Estimates, from a fitted model

# ML-estimated lattice constant c [Å]; ML-estimated thermal conductivity k [W/m·K]
hexagonal Mn3GaGe2 [No. 191] is 4.79 7.1
tetragonal CsP4O5F [No. 123] is 8.6 2.01
hexagonal Ca13Ga6P12H8 [No. 176] is 7.0 2.61
rhombohedral Na2Zr3OF12 [No. 166] is 19.1 1.91
Mo0.23Mn4.77SiB2 [I4/mcm] is 11.0 9.4
rhombohedral RbInSn2Se6 [No. 166] is 22.1 0.78
hexagonal Rb3Ti2I9 [No. 194] is 13.1 0.418
NaBeP [P4/nmm] is 7.1 13.1
Cu2ZnSn0.19Ge0.81Se4 [I-4] is 11.0 2.95
hexagonal In5AgSb2 [No. 194] is 9.7 14.9
tetragonal LuFe1.83Ni0.17Si2 [No. 139] is 11.5 9.3
AlNbAs2O9 [P4/ncc] is 9.9 3.40
hexagonal KIn5 [No. 191] is 7.2 23.7
Sr4NaAl2Ga8Br3O18 [P42nm] is 6.5 2.02
rhombohedral Rb4Ge21O24 [No. 148] is 11.7 2.30
hexagonal CoWN2 [No. 194] is 11.8 33.0
tetragonal CaSn2C2 [No. 139] is 12.8 18.4
Gd0.36Sm0.64Mn2Ge2 [I4/mmm] is 12.3 3.48
hexagonal Mn0.97Cr0.03CoGe [No. 194] is 5.4 6.2
trigonal LiBaCrCl6 [No. 163] is 12.2 1.04
tetragonal CaMnGe0.05Sn0.95 [No. 129] is 8.3 3.18
tetragonal Tb3Co29Os4B10 [No. 129] is 6.6 7.3
hexagonal K0.75Rb2.25ErSi2O7 [No. 193] is 12.5 1.52
trigonal K2ScCsTa2O8 [No. 164] is 9.5 1.50
trigonal AuNiB2 [No. 164] is 8.0 31.6
Ga3Sr5F19 [I4cm] is 8.7 1.96
tetragonal BaCoNiAs2 [No. 139] is 11.9 13.4
Ca0.2Sr0.8CuO2 [P4/mmm] is 5.6 3.85
MgAlGaO4 [P6322] is 13.1 8.2
In0.91Sn0.09 [I4/mmm] is 4.81 38.8
Ce0.9Sm0.1Sc0.88Sb [I4/mmm] is 13.8 2.23
hexagonal Tb6Mg(AlSe7)2 [No. 173] is 6.2 0.80